Estimates for ideal, clean interfaces

Formula; Method; Remark; Work of separation [J/m²]
ZrW2(110) [Fd-3m] grown on LuIr2(110) [Fd-3m]; ML-r2SCAN+rVV10; -; 6.22
Pb(001) on LaScO3(010); ML-r2SCAN+rVV10; this method failed a lab check: a work of adhesion's change between two substrates; 0.97
ZrSi(111) [Cmcm] grown on GaN(10-10) [P63mc]; ML-r2SCAN+rVV10; this method failed a lab check: work of separation; 2.09
6H SiC(0001)A grown on HfO2(101) [P42/nmc]; ML-r2SCAN+rVV10; -; 2.34
Pm-3m NbIr3(110) on Fm-3m Cu(110); ML-r2SCAN+rVV10; -; 4.16
Cu2CdGeSe4(001) [I-42m] grown on GaAs(100) [F-43m]; ML-r2SCAN+rVV10; -; 1.22
Be(10-10) [P63/mmc] grown on MgWO4(110) [P2/c]; ML-r2SCAN+rVV10; this method failed a lab check: work of separation; 1.2
Ti2AlC(0001) [P63/mmc] grown on Bi2S3(100) [Pnma]; ML-r2SCAN+rVV10; this method failed a lab check: work of separation; 3.12
WTe2(001) [Pmn21] grown on NbBO4(100) [I41/amd]; ML-r2SCAN+rVV10; this method failed a lab check: work of separation; 0.32
BaH2(001) [Pnma] grown on Mg3Sb2(0001) [P-3m1]; ML-r2SCAN+rVV10; -; 1.04
ZrH2(101) [I4/mmm] grown on Pt(100) [Fm-3m]; ML-r2SCAN+rVV10; -; 4.43
GdNbO4(110) [C2/c] grown on YFeO3(110) [Pnma]; ML-r2SCAN+rVV10; -; 1.52
Ca3SnO(110) [Pm-3m] grown on ZnSe(110) [F-43m]; ML-r2SCAN+rVV10; -; 0.88
P-3m1 NiTe2(0001) on I4/mcm V5Si3(100); ML-r2SCAN+rVV10; -; 2.76
Be(10-11) [P63/mmc] grown on RbAu(110) [Pm-3m]; ML-r2SCAN+rVV10; this method failed a lab check: work of separation; 1.33
Mg(0001) [P63/mmc] grown on PdGa(110) [P213]; ML-r2SCAN+rVV10; -; 2.36